Estimated by a model fitted to DFT

When an antifluorite Ir$_{2}$P(100)/hexagonal Ta$_{4}$AlC$_{3}$(0001) stack is calculated with estimated r²SCAN+rVV10, the work of separation per unit area is 6.7 J/m^2. We ran estimated r²SCAN+rVV10 on a rhombohedral As(0001)/cubic Ir(110) stack and found that its work of separation per unit area is 2.8 J/m^2. We ran estimated r²SCAN+rVV10 on Pm-3m Rb3AuO(100) on P63mc ZnO(11-20) and found that its work of separation per unit area is 1.1 J/m^2. When a hexagonal Pm(0001)/cubic ZnTe(100) stack is calculated with estimated r²SCAN+rVV10 (remark: this method failed a lab check: work of separation), the work of separation per unit area is 1.9 J/m^2. When a tetragonal Mn$_{2}$Au(001)/cubic ZnTe(110) stack is calculated with estimated r²SCAN+rVV10 (remark: this method failed a lab check: work of separation), the work of separation per unit area is 1.4 J/m^2. We ran estimated r²SCAN+rVV10 on Fm-3m Rh(111) on P6/mmm HfB2(10-11) and found that its work of separation per unit area is 4.8 J/m^2. We ran estimated r²SCAN+rVV10 on a B1 NdTe(100)/α-CaF$_{2}$(111) stack (remark: this method failed a lab check: work of separation) and found that its work of separation per unit area is 0.5 J/m^2. When a hexagonal TaB$_{2}$(10-12)/cubic Laves phase PrMg$_{2}$(111) stack is calculated with estimated r²SCAN+rVV10, the work of separation per unit area is 3.2 J/m^2. We ran estimated r²SCAN+rVV10 on a cubic BaMoO$_{3}$(100)/orthorhombic BaMgF$_{4}$(010) stack (remark: this method failed a lab check: work of separation) and found that its work of separation per unit area is 1.1 J/m^2. We ran estimated r²SCAN+rVV10 on Cmcm Nb2B3(010) on P6/mmm TiB2(10-11) and found that its work of separation per unit area is 4 J/m^2. We ran estimated r²SCAN+rVV10 on a tetragonal CuAl$_{2}$(101)/double perovskite Ca$_{3}$WO$_{6}$(10-1) stack (remark: this method failed a lab check: work of separation) and found that its work of separation per unit area is 1.6 J/m^2. We ran estimated r²SCAN+rVV10 on F-43m AlP(110) on R-3m CsICl2(01-12) and found that its work of separation per unit area is 0.9 J/m^2.